Surrogate-model predictions for real and hypothetical materials

Calculations on Ag1 Ba2 O6 Re1 (I4/m, No. 87) with ML-r2SCAN shifted to the HSE06 gap + spin-orbit coupling yield an optical absorption coefficient for vertical transitions at a wavelength of 589 nm of 0.2 per μm.

Calculations on Y3In7Ga6O24 (I4132) with ML-r2SCAN shifted to the HSE06 gap yield an optical absorption coefficient for vertical transitions at a wavelength of 589 nm of 0.0 per μm.

Calculations on Cs2La2(Te4O10)(TeO3)2 (P-1) with ML-r2SCAN shifted to the HSE06 gap yield an optical absorption coefficient for vertical transitions at a wavelength of 589 nm of 0.0 per μm.

Calculations on K3 Na1 O7 V2 (C2/m, No. 12) with ML-r2SCAN shifted to the HSE06 gap yield an optical absorption coefficient for vertical transitions at a wavelength of 589 nm of 0.0 per μm.

With ML-r2SCAN shifted to the HSE06 gap, we obtain for As1 Ir1 K1 O6 (P-31c, No. 163) an optical absorption coefficient for vertical transitions at a wavelength of 589 nm of 16.2 per μm.

With ML-r2SCAN shifted to the HSE06 gap + spin-orbit coupling, we obtain for Ca1 Se2 Tl2 (P-3m1, No. 164) an optical absorption coefficient for vertical transitions at a wavelength of 589 nm of 4.1 per μm.

With ML-r2SCAN+rVV10 shifted to the HSE06 gap, we obtain for C13H13CuB3O3 (P21) an optical absorption coefficient for vertical transitions at a wavelength of 589 nm of 0.0 per μm.

Calculations on C16H13FO2Se (P-1, No. 2) with ML-r2SCAN+rVV10 shifted to the HSE06 gap yield an optical absorption coefficient for vertical transitions at a wavelength of 589 nm of 0.0 per μm.